Surrogate-model predictions for known or invented materials (not first-principles results):

Hf2Zr9V16Ga3Ir3Ru3 (Cmcm) was studied in ML-DFT (r2SCAN), where its R(633 nm) equals 59.0 %.
Within ML-DFT (r2SCAN), cubic Ca3GaC (Pm-3m) is found to have a R(633 nm) of 33.9 %.
tetragonal CaIn2CuSn2Rh (I4mm) was studied in ML-DFT (r2SCAN), where its R(633 nm) equals 62.1 %.
KCr9Fe4O26 (P4/mmm) was studied in ML-r2SCAN+U, where its R(633 nm) equals 17.0 %.
Within ML-DFT (r2SCAN), rhombohedral YSr2Ag2Ga2 (R-3m) is found to have a R(633 nm) of 61.6 %.
Within ML-DFT (r2SCAN), orthorhombic Cr2Ni5Pt (Immm) is found to have a R(633 nm) of 63.7 %.
Within ML-DFT (r2SCAN), Sr2Cu3As4 (Ibam) is found to have a R(633 nm) of 40.6 %.
Within ML-DFT (r2SCAN), Zr3Ru2RhCo3 (P-62m) is found to have a R(633 nm) of 57.4 %.
Within ML-DFT (r2SCAN), Sc12SnSi6 (Im-3) is found to have a R(633 nm) of 51.1 %.
Within ML-DFT (r2SCAN), hexagonal UCoGa (P-62m) is found to have a R(633 nm) of 58.2 %.
Within ML-DFT (r2SCAN), YSc2Sb4 (I4/mmm) is found to have a R(633 nm) of 48.5 %.
Within ML-DFT (r2SCAN), Ti5Fe4Si (Pnma) is found to have a R(633 nm) of 56.5 %.
cubic Sr3In4Cu6P5Pt (Pn-3) was studied in ML-DFT (r2SCAN), where its R(633 nm) equals 44.7 %.
Within ML-DFT (r2SCAN), orthorhombic Pt2AlGe (Pmn2_1) is found to have a R(633 nm) of 49.3 %.
Sc3Ni8In (R3m) was studied in ML-DFT (r2SCAN), where its R(633 nm) equals 62.4 %.
orthorhombic BaSc4Sb5 (Immm) was studied in ML-r2SCAN+rVV10, where its R(633 nm) equals 40.1 %.